Machine-learning estimates, not calculations

SiC (P63mc), diffusing Ta interstitials in charge state +4, 4H / ML-predicted HSE06 / long-range migration barrier: 1.91 eV